Estimates from a network trained on simulations for possibly hypothetical materials (not calculations).

compound & space group & case & theory & remark & result \\
\hline
Sr2Ag3Ga2 & Cmcm & - & ML-r2SCAN & - & formation enthalpy -0.32 eV atom⁻¹ \\
Ca5Ge3O11 & P-1 & Ir on Ca's site & ML-r2SCAN with HSE06 band edges & further charges may be stable & acceptor level (-1/0) above E$_v$ 3.73 eV \\
Sn$_4$Fe$_6$ZnMg & P6/mmm & - & ML-r2SCAN & - & estimated electronic band gap 0.00 eV \\
cubic LiBr(100)/β-TeO$_3$(01$\bar{1}$2) stack & - & - & ML-r2SCAN+rVV10 with HSE06 band edges & - & valence band offset (LiBr relative to TeO$_3$) 2.22 eV \\
Mg0.0625Cd0.0625Zn0.875O/Al0.75Ga0.25N on ZnO(0001) & - & - & ML-HSE06 + spin-orbit coupling & this method failed a lab check & conduction band offset (Al$_{0.75}$Ga$_{0.25}$N relative to Mg$_{0.0625}$Cd$_{0.0625}$Zn$_{0.875}$O) 1.30 eV \\
a-P$_{0.5}$Zn$_{0.26}$Zr$_{0.24}$O$_{1.99}$ & - & - & ML-r2SCAN & a learned potential made the glass & zero-frequency dielectric constant 9.0 \\
GaNb on amorphous Al2O3 with 2 O/nm² between them & - & - & ML-r2SCAN & a learned potential made the glass; this method failed a lab check & effective work function 4.48 eV \\
Co$_6$Fe$_5$Sc$_3$Sb$_6$Se & P$\bar{1}$ & - & ML-r2SCAN & - & estimated electronic band gap 0.00 eV \\
Ga$_2$AuZn & P2$_1$/c & V$_\text{Zn}$ migration, path: the easiest & ML-r2SCAN on a learned potential's paths & - & E$_{mig}$ 0.82 eV \\
AlIr deposited on a-Al$_2$O$_3$, with 7 O/nm² at the interface & - & - & ML-r2SCAN & a learned potential made the glass; this method failed a lab check & effective work function 4.86 eV \\
ordered Rb$_{0.75}$K$_{0.25}$Te & Pbam & - & ML-HSE06 with spin-orbit coupling & - & estimated electronic band gap 1.34 eV \\
PbCe2Se4 & I-42d & - & ML-HSE06 & - & static ε$_r$ 42.4 \\
AuCsP$_2$S$_7$ & C2/c & (0 1 0) surface, from the bulk band edges & ML-HSE06 & - & ionization potential (IP) 6.06 eV \\
YCaSe$_2$ & R$\bar{3}$m & - & ML-r2SCAN & - & bulk modulus B$_0$ 66 GPa \\
cryolite-type VNa$_3$F$_6$ & - & neutral sodium-site vacancy, under sodium-rich conditions & ML-r2SCAN+U & - & ΔE$_f$ 3.77 eV \\
tetragonal MoSi$_2$(001)/zinc-blende ZnTe(110) interface, coincidence cell 3 & - & - & ML-r2SCAN+rVV10 with HSE06 band edges & this method failed a lab check & electron injection barrier 1.15 eV \\
Pb(111)/MgGa$_2$O$_4$(001) (spinel type) & - & - & ML-r2SCAN+rVV10 with HSE06 band edges & - & electron injection barrier 1.31 eV \\
RhAsTe & P2$_1$3 & - & ML-r2SCAN & - & m$_h$ 0.298 m_0 \\
a-Te$_{0.78}$W$_{0.22}$O$_{2.22}$ & - & - & ML-r2SCAN & a learned potential made the glass & zero-frequency dielectric constant 25.2 \\
cubic SrTiO$_3$(100)/hexagonal InGaO$_3$(0001) & - & - & ML-r2SCAN+rVV10 & this method failed a lab check & ideal work of separation (W$_{sep}$) 1.45 J/m² \\
antifluorite K$_2$S(110)/tetragonal Ba$_3$SiO$_5$(112) stack & - & - & ML-r2SCAN+rVV10 with HSE06 band edges & - & valence band offset (K$_2$S relative to Ba$_3$SiO$_5$) 0.05 eV \\
C7H7N3O3 & Pmn21 & - & ML-r2SCAN+rVV10 & - & effective mass of electrons 5.9 m_0 \\
Ga$_4$HgO$_3$ & I4/mcm & - & ML-r2SCAN+rVV10 & - & shear modulus 28.4 GPa \\
TaCa$_2$Te$_4$ & P1 & Ca–Ta antisite pair, charge: 0 & ML-r2SCAN+rVV10 & - & energy cost of swapping two nearby atoms 1.40 eV \\
amorphous Nb64Al23Hf13 oxide & - & - & ML-r2SCAN+rVV10 & a learned potential made the glass & E 87 GPa \\
a-Ge$_{0.35}$Sn$_{0.34}$B$_{0.31}$O$_{1.845}$ & - & - & ML-r2SCAN+rVV10 & a learned potential made the glass & E 67 GPa \\
Na8Sc2SnW2O15 & P1 & - & ML-r2SCAN & - & m$_h$ 10.1 m_0 \\
Ta5Ga2Co2BSe2 & P4mm & - & ML-r2SCAN, quasi-harmonic to first order & - & average linear CTE at 300 K (r2SCAN) 8.5 ppm/K \\
Pd$_5$Sr$_{15}$O$_{24}$ & R32 & - & ML-evGW0 & - & estimated electronic band gap 3.50 eV \\
Er on a c-BN(110) substrate & - & - & ML-r2SCAN & - & interfacial energy γ 0.82 J/m² \\
KB$_2$F$_7$ & Cmmm & - & ML-r2SCAN & - & optical permittivity ε$_{opt}$ 1.86 \\
monoclinic HgCdO$_2$(100)/tetragonal BaTiO$_3$(210) stack & - & - & ML-r2SCAN+rVV10 with HSE06 band edges & - & valence band offset (HgCdO$_2$ relative to BaTiO$_3$) -0.08 eV \\